Approximate values: calculated results with some random noise added.

The table lists the approximate r2SCAN transition level above valence band (0/-1) for the C_i–N_i complex in c-Si as about 0.52 eV.
Approximate PBE0 predicts the transition level above valence band (+3/0) for the Ca_Ga–V_Ga complex in β-Ga2O3 (C2/m, monoclinic) (remark: Ca_Ga–v_Ga(+3) can rearrange into a lower defect; the host may rearrange around Ca_Ga–v_Ga(+3); Ca_Ga–v_Ga(0) can rearrange into a lower defect; Ca_Ga–v_Ga can rearrange into a lower defect) to be about 0.6 eV.
The approximate PBE0 functional places the transition level above valence band (+3/+1) for the C_O–Fe_Ga complex in monoclinic Ga2O3 at about 3.0 eV.
Here the transition level above valence band (0/-1) for the Mg_B–V_N complex in hexagonal BN is given by approximate r2SCAN as about 4.15 eV.
With approximate r2SCAN, the transition level above valence band (+2/0) for the S_O–V_O complex in beta-Ga2O3 (C2/m, monoclinic) is 1.9 eV.
Applied to the Zn_Cu–H_i complex in cuprite (Cu2O), approximate HSE06 gives the transition level above valence band (+2/+1) as -0.37 eV.
